{"formula": "KSrVSe4 (potassium strontium vanadium selenide)", "sg": "P21/m", "xc": "ML-r²SCAN+rVV10", "conduction-band effective mass [m₀]": 1.87}
{"formula": "Na2Mg(CV)4·3H2O", "sg": "P-1", "xc": "ML-r²SCAN+rVV10", "conduction-band effective mass [m₀]": 3.9}
{"formula": "Zn3PCl3", "sg": "Pm", "xc": "ML-r²SCAN+rVV10", "conduction-band effective mass [m₀]": 0.31}
{"formula": "K3NaOs2O8 (potassium sodium osmium oxide)", "sg": "C2/m", "xc": "ML-r2SCAN meta-GGA", "conduction-band effective mass [m₀]": 10.9}
{"formula": "InGaAlSb3 (indium gallium aluminum antimonide)", "sg": "Imm2", "xc": "ML-r²SCAN+rVV10", "conduction-band effective mass [m₀]": 0.070}
{"formula": "Er3Al5O12 (erbium aluminum oxide)", "sg": "Ia-3d", "xc": "ML-r2SCAN meta-GGA", "conduction-band effective mass [m₀]": 0.93}
{"formula": "HgH2SeS", "sg": "Cc", "xc": "ML-r²SCAN+rVV10", "conduction-band effective mass [m₀]": 0.253}
{"formula": "Sr4Cu2O7 (strontium copper oxide)", "sg": "P21/c", "xc": "ML-r2SCAN meta-GGA", "conduction-band effective mass [m₀]": 3.5}
{"formula": "CaCuPO4Cl", "sg": "P-1", "xc": "ML-r2SCAN meta-GGA", "conduction-band effective mass [m₀]": 16.8}
{"formula": "Na3OsH7 (sodium osmium hydride)", "sg": "P42/mnm", "xc": "ML-r2SCAN meta-GGA", "conduction-band effective mass [m₀]": 0.78}
{"formula": "AgCa2F6 (silver calcium fluoride)", "sg": "P-1", "xc": "ML-r²SCAN+U", "conduction-band effective mass [m₀]": 10.5}
{"formula": "HgCd2Sr3Te4S2", "sg": "P-3m1", "xc": "ML-r²SCAN+rVV10", "conduction-band effective mass [m₀]": 0.198}
{"formula": "Ta2VO7 (tantalum vanadium oxide)", "sg": "C2", "xc": "ML-r²SCAN+U", "conduction-band effective mass [m₀]": 2.39}
{"formula": "SiCH2Cl3", "sg": "P21/c", "xc": "ML-r²SCAN+rVV10", "conduction-band effective mass [m₀]": 0.77}
{"formula": "VInTe2O8", "sg": "P21/c", "xc": "ML-r²SCAN+U", "conduction-band effective mass [m₀]": 4.1}
{"formula": "Tb6IrI10 (terbium iridium iodide)", "sg": "P63", "xc": "ML-r²SCAN+rVV10", "conduction-band effective mass [m₀]": 5.3}
{"formula": "ZrP3O9", "sg": "Cc", "xc": "ML-r²SCAN+U", "conduction-band effective mass [m₀]": 6.7}
{"formula": "Li2CaTa2O7 (lithium calcium tantalum oxide)", "sg": "Cmcm", "xc": "ML-r2SCAN meta-GGA", "conduction-band effective mass [m₀]": 0.59}
{"formula": "RbBaRhF6", "sg": "F-43m", "xc": "ML-r2SCAN meta-GGA", "conduction-band effective mass [m₀]": 2.18}
{"formula": "ZnAl4As4Te", "sg": "I-4", "xc": "ML-HSE06 with spin-orbit coupling where it matters, over all directions", "conduction-band effective mass [m₀]": 0.38}
{"formula": "BiKP4O12", "sg": "P21", "xc": "ML-r2SCAN meta-GGA", "conduction-band effective mass [m₀]": 2.8}
{"formula": "Ba2TaCu6Se7 (barium tantalum copper selenide)", "sg": "P-1", "xc": "ML-r²SCAN+rVV10", "conduction-band effective mass [m₀]": 1.40}
{"formula": "Y4Mo4O11", "sg": "Pbam", "xc": "ML-r²SCAN+U", "conduction-band effective mass [m₀]": 4.6}
{"formula": "ZnSeF6", "sg": "R-3", "xc": "ML-r2SCAN meta-GGA", "conduction-band effective mass [m₀]": 1.23}
{"formula": "MgAlAsSe", "sg": "P21/m", "xc": "ML-r²SCAN+rVV10", "conduction-band effective mass [m₀]": 0.31}
{"formula": "KRb2PaS4 (potassium rubidium protactinium sulfide)", "sg": "P2/m", "xc": "ML-r²SCAN+rVV10", "conduction-band effective mass [m₀]": 8.2}
{"formula": "W2MoYTb2O11", "sg": "C2/m", "xc": "ML-r2SCAN meta-GGA", "conduction-band effective mass [m₀]": 2.69}
{"formula": "CeLuO2Te", "sg": "I4mm", "xc": "ML-r2SCAN meta-GGA", "conduction-band effective mass [m₀]": 3.1}
{"formula": "Na2AgBaF6 (sodium silver barium fluoride)", "sg": "Fm-3m", "xc": "ML-r2SCAN meta-GGA", "conduction-band effective mass [m₀]": 6.4}
{"formula": "Li2Ca8BeGe11H2O33", "sg": "P-1", "xc": "ML-r2SCAN meta-GGA", "conduction-band effective mass [m₀]": 0.49}
{"formula": "La4Hf9Zr3N20 (lanthanum hafnium zirconium nitride)", "sg": "P-1", "xc": "ML-r2SCAN meta-GGA", "conduction-band effective mass [m₀]": 0.62}
{"formula": "In4SiSb2Te", "sg": "I-42m", "xc": "ML-r²SCAN+rVV10", "conduction-band effective mass [m₀]": 0.050}